Within ML-DFT (r2SCAN), rhombohedral Mg$_{2}$Cd$_{5}$Te$_{8}$ in R-3 is found to have a ZPE of 20.2 meV per atom.
Within ML-DFT (r2SCAN), hexagonal Sc$_{3}$BaIn$_{5}$ in P-62m is found to have a minimum plasma energy ħω_p of 2.37 eV.
Within ML-DFT (r2SCAN), tetragonal BaCu$_{4}$GaAs$_{2}$ in P4/mmm is found to have an interband imaginary permittivity ε″ at 2 eV of 10.5.
Within ML-DFT (r2SCAN), trigonal CuUTe$_{2}$ in P-31c is found to have a net spin moment of 0.663 μ_B/atom.
Within ML-DFT (r2SCAN), CsHoBeF6 in P21/m is found to have a reflectance in the transparent region below the gap of 0.0373.
monoclinic KPuCl6 in C2/m was studied in ML-r2SCAN+rVV10 shifted to the HSE06 gap, where its birefringence Δn at long wavelengths equals 0.071.
orthorhombic tellurium disulfide in P2$_{1}$2$_{1}$2$_{1}$ was studied in ML-DFT (r2SCAN), where its conduction-band Fröhlich electron–phonon coupling constant equals 1.13.
La6US12 in R-3 was studied in ML-hybrid DFT (HSE06), where its estimated electronic band gap E$_{g}$ with SOC included equals 1.84 eV.
Within ML-DFT (r2SCAN), orthorhombic Mg$_{5}$TlSn$_{5}$Pb in Pmmm is found to have a reflectivity (550 nm) of 76.9 %.
Within ML-DFT (r2SCAN), monoclinic YbRu$_{2}$Ir$_{2}$Sb$_{12}$ in C2/m is found to have an interband imaginary permittivity ε″ at 0.75 eV of 10.9.
rhombohedral Na$_{3}$LiNb$_{4}$O$_{12}$ in R-3 was studied in ML-DFT (r2SCAN), where its mean acoustic wave velocity equals 3.57 km s⁻¹.
Within ML-DFT (r2SCAN), orthorhombic Sr$_{2}$Sn$_{4}$In$_{3}$Al in Pmm2 is found to have a Poisson's ratio ν of 0.387.
cubic TiNi$_{4}$Al in F-43m was studied in ML-DFT (r2SCAN), where its current spin polarization equals 3 %.
Within ML-DFT (r2SCAN), Hf2Cd2SnSeO6 in Cc is found to have a splitting between the lowest and second-lowest conduction bands of 0.55 eV.
orthorhombic Sr$_{2}$YFePo$_{5}$ in Cmc2$_{1}$ was studied in ML-r2SCAN+U, where its constant-volume specific heat capacity at 298 K equals 0.163 J/g·K.
Within ML-r2SCAN+rVV10, melt-quenched amorphous Ag$_{10}$Ge$_{4}$Si$_{4}$S$_{82}$ (remark: a learned potential made the glass) is found to have an average coordination number of 2.5.